Estimates, from a fitted model

For each compound: ML-estimated lattice constant c [nm]; ML-estimated modulus of compression [GPa]; ML-estimated rigidity [GPa]
cerium scandium lanthanum oxide CeSc<sub>3</sub>La<sub>4</sub>O<sub>12</sub> (R32), 1.25 157 72
TbAu4Co (P6/mmm), 0.479 139 41.8
indium germanide InGe (P4/mmm), 0.59 48.8 14.1
HoRh4Al8 (I4/mmm), 0.96 145 80
Rb3Ti2Cl9 (P63/mmc), 1.22 15.2 8.1
indium cobalt oxide InCoO<sub>3</sub> (P6<sub>3</sub>/mmc), 1.18 198 79
Y<sub>0.7</sub>La<sub>0.3</sub> intermetallic (P6<sub>3</sub>/mmc), 1.45 36.0 19.0
YIn<sub>2</sub> intermetallic (P6<sub>3</sub>/mmc), 0.64 63 31.6